Estimates, from a fitted model

# ML-estimated band gap E_g [electronvolts]
SnLi2ZnTe4: 1.08
As4(TeS)3: 1.23
Zr2EuH2O6: 2.82
Sr2SiSe2S2: 3.23
GaP0.8Sb0.2: 1.79
Fm-3m Ba2TmTaO6: 4.49
P21 Cd3O10S3: 5.08
TlBi0.2Sb2.8As2S8: 1.65
K2Hg2O3: 2.63
Ag0.2Au0.8CrS2: 1.40
Pm-3m K3SeH: 3.56
Li0.95Ag0.05AlSe2: 3.92
TiGd4Te8O24: 3.56
MgSiAs1.5P0.5: 1.91
Ibam BPSe4: 2.10
LiAlCd2Se4: 2.76